Source of all values: a machine-learned model estimating the named method's output, not calculations or measurements. Some random noise has been added.

Note that the ML-estimated HSE06 complex binding energy (sum of the two neutral formation energies minus that of the neutral pair) for the nearest-neighbour configuration of Br at a site normally held by Ge and Cd occupying one Ge site in SiGe, ordered as zinc blende (the real alloy is random) is 1.3 eV.
Question: For one Zn atom in place of a host Si atom in the first coordination shell of one Cr atom in place of a host Si atom in SiGe, ordered as zinc blende (the real alloy is random), what is the binding energy (neutral pair relative to its separate neutral parts, positive if bound) in ML-estimated HSE06? Answer: about 0.64 eV.
The value we adopt for the ML-estimated HSE06 defect binding energy (pair and separate parts all uncharged, positive means bound) of one C atom in place of a host Si atom with N at a site normally held by Ge as its nearest neighbour in SiGe (F-43m) is about 0.8 eV.
Density functional theory with ML-estimated HSE06 puts the defect binding energy (pair and separate parts all uncharged, positive means bound) for substitutional Y on the Ge site immediately neighbouring one O atom in an interstitial position in Ge at 1.57 eV.
Applied to the nearest-neighbour configuration of Ru at an interstitial site and Pd substituting for Si in SiGe, ordered as zinc blende (the real alloy is random) (remark: all defects neutral), ML-estimated HSE06 gives the defect-pair binding energy as 1.9 eV.
Based on ML-estimated HSE06, the pair binding energy (neutral charge states, negative if unbound) for SiGe, ordered as zinc blende (the real alloy is random) with a single Ga atom replacing Ge sitting right next to a single Zn interstitial is estimated at 1.7 eV.
Estimated sequential binding energy (energy with which the preformed neutral cluster holds one further neutral interstitial) for a single Zr interstitial held at a vacancy whose nearest neighbours include four Sn in silicon (ML-estimated HSE06): 1.3 eV.
Method: ML-estimated HSE06; property: cumulative binding energy; structure: a complex of one vacancy and one Al and three As on adjoining lattice sites in Ge (remark: all defects neutral); value: 4.6 eV.
The ML-estimated HSE06 number for the defect binding energy (pair and separate parts all uncharged, positive means bound) of the first-neighbour pair formed by the Sb-on-Si substitution and Pd at a site normally held by Si in Si (Fd-3m) is about 1.5 eV.
In this work, the binding energy for Ag occupying one Ge site and Ba on the Ge sublattice in adjacent positions in the SiGe lattice (remark: all defects neutral) at the ML-estimated HSE06 level is about 0.98 eV.
In the ML-estimated HSE06 description of substitutional Ti paired with substitutional Ru on the Ge site at nearest-neighbour distance in germanium, the pair binding strength (energy by which the neutral pair lies below its separate neutral constituents) is 0.83 eV.
ML-estimated HSE06 pairing energy (isolated neutral defects minus neutral pair, positive if bound) for the Cu interstitial and one P atom in place of a host Si atom in adjacent positions in the Si (Fd-3m) lattice: about 0.5 eV.
For the neutral-state binding energy of a complex of Sr substituting for Si and Na on the Si sublattice at nearest-neighbour separation in silicon, ML-estimated HSE06 yields about 3.0 eV.
The predicted association energy (energy released on pairing, with all species neutral) for the first-neighbour pair formed by one Mn atom in place of a host Ge atom and one vanadium atom in an interstitial position in SiGe, ordered as zinc blende (the real alloy is random), using ML-estimated HSE06, is 3.06 eV.
The short answer is that the ML-estimated HSE06 defect-pair binding energy for C at a site normally held by Ge and Nb substituting for Si on neighbouring sites in SiGe (remark: all defects neutral) is 1.5 eV.
